Rough figures, taken from calculations and perturbed at random.

The approximate r2SCAN functional places the transition level (-3/-1) above Ev for calcium substituting for yttrium paired with an yttrium vacancy in cubic Y2O3 (Ia-3) (remark: the host may rearrange around Ca_Y–v_Y(-1)) at 1.38 eV.
Within the approximate HSE06 approximation, the acceptor ionization energy (-1/0) for carbon substituting for nitrogen in Si2N2O (Cmc21) takes the value 2.45 eV.
For boron substituting for silicon paired with carbon substituting for silicon in β-Si3N4 (P63/m), the donor level (0/+1) above Ev expected from approximate HSE06 is 1.19 eV.
Here the double donor level (+1/+2) above Ev for a gold substitutional paired with a gallium substitutional in Si-I (remark: at or just beyond a band edge in HSE06) is given by approximate r2SCAN as -0.1 eV.
Using approximate PBE0, we find that the donor level (0/+1) above Ev for nitrogen substituting for oxygen paired with a copper interstitial defect in α-quartz SiO2 (P3221) is about 3.3 eV.
In the case of barium substituting for hafnium paired with tungsten substituting for hafnium in monoclinic HfO2 (remark: the host may rearrange around Ba_Hf–W_Hf(+2)), the double donor level (+1/+2) above Ev from approximate HSE06 is 0.55 eV.
For the transition level (-1/+1) above Ev for fluorine substituting for oxygen paired with yttrium substituting for lanthanum in hexagonal La2O3, the approximate HSE06 value is about 5.02 eV.
The acceptor ionization energy (-1/0) that approximate HSE06 assigns to nitrogen substituting for carbon paired with a silicon vacancy in 3C-SiC is 1.83 eV.
Checked the approximate PBE0 triple donor level (+2/+3) above Ev for silicon substituting for yttrium paired with an oxygen vacancy in cubic Y2O3 and got about 4.00 eV.
Going by approximate HSE06, the donor level (0/+1) above Ev for a magnesium substitutional paired with a hydrogen interstitial defect in C (Fd-3m) should be about 1.7 eV.
For a scandium vacancy in cubic Sc2O3 (remark: the host may rearrange around v_Sc(+2); the host may rearrange around v_Sc(+1); a lower state of v_Sc(+2) may be missing), the double donor level (+1/+2) above Ev at the approximate HSE06 level of theory is 0.67 eV.
At the approximate PBE0 level, the donor level (0/+1) above Ev for silicon substituting for aluminum paired with yttrium substituting for aluminum in w-AlN is about 5.7 eV.
Here the double acceptor level (-2/-1) above Ev for germanium substituting for aluminum paired with zirconium substituting for aluminum in wurtzite AlN (remark: the host may rearrange around Ge_Al–Zr_Al(-2)) is given by approximate r2SCAN as about 4.7 eV.
Turning to a vacancy of La next to a vacancy of O in hexagonal La2O3 (P-3m1) (remark: the host may rearrange around v_La–v_O(+2); a lower state of v_La–v_O(+2) may be missing; the host may rearrange around v_La–v_O(+1)), the approximate HSE06 double donor level (+1/+2) above Ev amounts to about 0.6 eV.
